About these data: all values are estimated by a machine-learned model of the named method and are neither calculated nor measured. Some random noise has been added.

When the Ti/Si(100) heterointerface hosting one oxygen atom in an interstitial position (remark: an idealized interface) is treated with estimated DFT-r2SCAN, the dopant segregation energy is -0.5 eV.
Modelling an extra manganese atom between lattice sites at the boundary between SiGe(100) and a film of La0.9Ga0.1O1.5 (remark: an idealized interface; a learned potential made the glass) with estimated DFT-r2SCAN, one finds that the segregation energy per dopant atom is 0.1 eV.
At the estimated DFT-r2SCAN level, the minimum segregation energy (interface minus semiconductor interior, at the most favourable site) for an interstitial silver atom at the interface of Si(110) with an overlayer of ZrSi (FeB type) (remark: an idealized interface) is -1.52 eV.
Question: For beryllium on the Ge sublattice at the buried interface of ZrRh3-covered Ge(110) (remark: an idealized interface), what is the energy of segregation (dopant at the optimal interface site minus dopant in the semiconductor) in estimated DFT-r2SCAN? Answer: about -1.1 eV.
With exchange and correlation described by estimated DFT-r2SCAN, the segregation energy (final minus initial energy as the dopant leaves the semiconductor interior for the best interface site) for the vanadium interstitial at the boundary between SiGe(100) and a film of Bi (arsenic type) (remark: an idealized interface) is about -0.60 eV.
Question: For boron at a site normally held by Ge at the interface that Ge(110) forms with Ru (remark: an idealized interface), what is the interface segregation energy (referenced to the dopant inside the semiconductor, negative if the best interface site attracts it) in estimated DFT-r2SCAN? Answer: -1.1 eV.
